| crystal | space group | case | theory | ionization energy [eV] |
|---|---|---|---|---|
| MgIn2GeAs4 | I-42m | (102) surface | ML-r²SCAN+rVV10 | 5.23 |
| rhombohedral Ce1 La3 O6(01-12) slab | R-3, #148 | - | ML-r²SCAN+U+rVV10 | 2.20 |
| monoclinic Ag2 Cu1 O4(100) slab | P21/c, #14 | - | ML-r²SCAN+U+rVV10 | 6.51 |
| monoclinic Li2 Pd1 S4 Sn1(010) slab | P2/c, #13 | - | ML-r²SCAN+D3 | 5.76 |
| monoclinic In4 O8 Sn1(10-1) slab | C2/m, #12 | - | ML-DFT (r2SCAN) | 6.56 |
| Ca3GaN3 | P21/c | (100) surface | ML-r²SCAN+rVV10 | 2.57 |
| monoclinic N2 S1 Y2(31-1) slab | C2/c, #15 | - | ML-DFT (r2SCAN) | 3.29 |
| tetragonal Ca1 O5 Zn4(121) slab | I4/m, #87 | - | ML-r²SCAN+U | 4.97 |
| orthorhombic Ga4 O9 Sr3(041) slab | Pbam, #55 | - | ML-DFT (r2SCAN) | 5.21 |
| tetragonal Ca2 O12 P1 Sc1 W2(001) slab | I41/a, #88 | - | ML-r²SCAN+rVV10 | 7.90 |
| Tl2S3 | P21/m | (10-1) surface | ML-r²SCAN+rVV10 | 4.67 |
| orthorhombic Al3 In1 Te4(211) slab | Pnma, #62 | - | ML-r²SCAN+rVV10 | 5.18 |